Estimates, from a fitted model

For each compound: ML-estimated bulk modulus B [GPa]; ML-estimated thermal conductivity [W/(m K)]
Al6As: 75 32.5
Ti2TeO5 (No. 14): 100 2.41
Y2SnS4: 61 1.36
GdCl3O12: 38 2.41
Be2FeH6: 80 6.4
Ti3N4 (titanium(IV) nitride): 250 7.1
As4H4S6BrN: 16 1.28
Ba3P2 (barium phosphide) (No. 12): 34 0.96
Dy2Se3 (dysprosium(III) selenide): 71 1.48
CuCr: 140 53
KAlPb2O6: 90 2.99
Zn2Te2Ru2SO13: 52 1.65
HfO4S: 71 4.21
CdGa4Te2Se5: 37 1.20
TiRh6: 250 60
ZnHS2: 33 3.65
Ce2Y3Co: 41 1.04
MnO6Zr2: 190 4.64
AlIF6: 22 1.82
Be2SnS4: 57 3.66
NiTeH2O5: 90 4.28
CSn: 140 161
Nb0.19Mo0.81: 240 123
Tl2Se3 (thallium(III) selenide): 22 0.54